La (001) on top of SrF2 (110) (fluorite structure) was studied in ML-r²SCAN+rVV10 with HSE06 band edges, where its n-type Schottky barrier height equals 1.74 eV.
AlSb (110) covered by InBi was studied in ML-r²SCAN with HSE06 band edges (remark: this method failed a lab check), where its n-type Schottky barrier height equals 1.14 eV.
The (101) surface of Ag2HgGeTe4 (I-4) was studied in ML-r2SCAN, where its E_surf equals 0.24 J/m2.
Pm-3m BaSnO3(110) on Fm-3m BaO(100) was studied in ML-r²SCAN+rVV10 (remark: this method failed a lab check), where its work of separation equals 0.66 J/m2.
Within ML-r²SCAN with HSE06 band edges, β-Ga2O3 (100) covered by ErSi (remark: this method failed a lab check; 4f levels left out) is found to have an n-type Schottky barrier height of 0.02 eV.
Within ML-r2SCAN, cubic Ta6RhAu (Pm-3, cubic) is found to have a Drude plasma energy ħΩ_p of 3.25 eV.
Within ML-r²SCAN+rVV10, monoclinic Cs3TlAc2Te6 (P21/c, monoclinic) is found to have an E_f of -1.37 eV per atom.
a (112)-oriented tetragonal NbN2 surface (P4/mmm, tetragonal) was studied in ML-r²SCAN+D4, where its E_surf equals 0.70 J/m2.
Al0.9375Ga0.0625Sb/InP0.5Sb0.5 on InAs(110) was studied in ML-HSE06 + spin-orbit coupling (remark: this method failed a lab check), where its conduction-band offset (InP0.5Sb0.5 minus Al0.9375Ga0.0625Sb) equals -0.78 eV.
Within ML-r2SCAN, monoclinic Na2ZnB2O5 (C2/c, monoclinic) is found to have an E_f of -2.26 eV per atom.
A single ruthenium impurity atom in rhombohedral Bi (R-3m, rhombohedral) was studied in ML-r²SCAN+rVV10, where its ΔH_sol (elemental solute reference) equals 2.42 eV.
Within ML-r2SCAN, triclinic CsSb3AsH3AuN3 (P-1, triclinic) is found to have a shear modulus of elasticity of 7.5 GPa.
a (11-20)-oriented trigonal CaAl2Si6Pt3Rh5 surface (P3m1, trigonal) was studied in ML-RPBE, where its ΔE_CO* (RPBE) equals -1.27 eV.
a (001)-oriented tetragonal Hf2Ti7Nb7AlZn7 surface (P4/nmm, tetragonal) was studied in ML-r2SCAN, where its WF equals 4.11 eV.
Sr substituting for Ag in orthorhombic Ag2SnTeS2 (Imm2, orthorhombic) was studied in ML-r²SCAN+rVV10 with HSE06 band edges (remark: further charges may be stable), where its E(0/+1) - E_VBM equals 0.90 eV.
Within ML-HSE06, cubic CaPtAs (F-43m, cubic) is found to have an estimated VBM–CBM gap of 0.00 eV.
the Cr (100)/phosphorene monolayer contact was studied in ML-r²SCAN+rVV10, where its unrelaxed interfacial cleavage energy equals 6.57 J/m2.
Within ML-r2SCAN, Ca5Sm2Rh (P21/m) is found to have a shear modulus of elasticity of 11.3 GPa.
the Ag (100)/h-BN monolayer contact was studied in ML-r²SCAN+rVV10, where its unrelaxed interfacial cleavage energy equals 0.39 J/m2.
rhombohedral Ca3Y2Er2ThN7 (R-3m, rhombohedral) was studied in ML-HSE06 (remark: 4f levels left out), where its estimated VBM–CBM gap equals 0.00 eV.
ZnSiN2 (100)/BaGeF6 (01-12) was studied in ML-r²SCAN+rVV10 with HSE06 band edges, where its valence-band offset (ZnSiN2 minus BaGeF6) equals 4.25 eV.
Within ML-RPBE, the (111) surface of Hf2TaTi2S8 (F-43m) is found to have a ΔE_CO* (RPBE) of -1.29 eV.
Within ML-r2SCAN, a TaSc gate electrode on a-SiO2 (remark: a learned potential made the glass; this method failed a lab check) is found to have an effective work function of 3.37 eV.
Within ML-r2SCAN, rhombohedral BaV2O6 (R-3, rhombohedral) is found to have an E_f of -2.78 eV per atom.
Within ML-r2SCAN, triclinic PrGa3Pd2S9 (P-1, triclinic) is found to have an E_f of -0.91 eV per atom.
the interface of InxGa1−xAs (x = 0.5) with Al0.6875Ga0.3125P0.25Sb0.75 (substrate: In0.5Al0.5As(001)) was studied in ML-HSE06 + spin-orbit coupling (remark: this method failed a lab check), where its conduction-band offset (Al0.6875Ga0.3125P0.25Sb0.75 minus In0.5Ga0.5As) equals 0.89 eV.
Pb on Bi's site in BaBiSbO6 (P-31c) was studied in ML-HSE06 (remark: further charges may be stable), where its E(-1/0) - E_VBM equals 1.36 eV.
The (111) surface of RbZn4P3 (P2/m) was studied in ML-r²SCAN+rVV10, where its E_surf equals 0.54 J/m2.
Within ML-DD-r²SCANH, tetragonal KMg6AlO8 (P4/mmm, tetragonal) is found to have an estimated VBM–CBM gap of 7.57 eV.
Si (110) covered by TiAl, with interfacial Sb was studied in ML-r2SCAN, where its energy per unit interface area equals 0.57 J/m2.
Within ML-r2SCAN, triclinic Li2Ag4P6O18·2H2O (P-1, triclinic) is found to have an estimated VBM–CBM gap of 2.89 eV.
Within ML-r2SCAN, AgGd2OsO6 (Pnma) is found to have an estimated VBM–CBM gap of 1.09 eV.